These calculated values have been blurred a little, so none is exact

At the approximate HSE06 level, the Ba_Hf-Y_Hf pair in baddeleyite-type HfO2 (remark: the host may rearrange around Ba_Hf–Y_Hf(+2); Ba_Hf–Y_Hf(0) has rearranged away from the named sites; the host may rearrange around Ba_Hf–Y_Hf(0)) shows a +2/0 thermodynamic level (from VBM) of 0.48 eV.